ML-r²SCAN gives Ce6Rh5Zn (Immm) a maximum plasma energy ħω_p of 2.54 eV. ML-r2SCAN+rVV10 gives monoclinic Y6Si2PSe3 (No. 12) a maximum plasma energy ħω_p of 3.37 eV. ML-r2SCAN+rVV10 predicts that monoclinic Lu3Ho3SbSe5 (No. 12) has a maximum plasma energy ħω_p of 5.02 eV. ML-r²SCAN predicts that triclinic AlZn4Cu7 (No. 2) has a maximum plasma energy ħω_p of 8.43 eV.